Estimates, from a fitted model

Columns: ML-estimated band gap [electron volts]; ML-estimated thermal conductivity κ [W/(cm K)]; ML-estimated bulk modulus [GPa]
BeAg2Si2Se6 is 2.6 0.0059 45.2
Te2AuBr2 is 1.1 0.0075 26.7
I4/mmm Ca3In2O6 is 3.6 0.0395 119
Sr9Mg2Ge5As6 is 0.9 0.0095 44.0
P4_12_12 Sb2S5Pb2 is 1.5 0.0071 31.2
CsZnAgS2 is 3.1 0.0059 27.4
Bi6.93Dy0.07O5F11 is 4.1 0.0084 62
Ti0.8Pt0.2Cl3 is 2.2 0.0091 10.5
Be0.94Sr0.06H2O2 is 7.1 0.0444 43.1
KGdSe2 is 3.1 0.0230 38.0
HfLa2O5 is 5.1 0.0350 131
K2Hg2.91Zn0.09Ge2Se8 is 2.1 0.00422 21.4
Ga8Se0.49Te14.51 is 1.0 0.0136 29.5
Pnnm RuIn2 is 0.04 0.0423 124
CaAs0.6P1.4O6 is 5.9 0.0308 77
C2/m Al0.98Mn0.02F3 is 7.3 0.099 40.1